Estimates, from a fitted model

# ML-estimated Debye θ [kelvins]; ML-estimated highest optical phonon frequency [cm⁻¹]; ML-estimated volume per atom [Å^3]; ML-estimated thermal conductivity [W/(m K)]; ML-estimated formation energy [eV per atom]
LiEuAl₃SiPd₃ = 300 423 16.8 16.9 -0.79
Ti₆Ga₉GeW = 395 330 15.8 7.7 -0.45
YbAuPt = 184 177 18.9 23.6 -0.87
CuIr₂Te₃.₈₆O₀.₁₄ = 155 264 23 3.34 -0.27
Zn0.96Cd0.04Se = 271 220 23 7.9 -0.85
SmRh₂O₂Ge = 342 541 14.5 9.9 -1.83
Zr₀.₂₅₂₁Ti₀.₈Al₀.₉₂₆O₀.₀₂₁₉ (#123) = 484 364 17.0 23.4 -0.48
ScCo0.9Ru0.1Si = 498 409 14.9 4.92 -0.83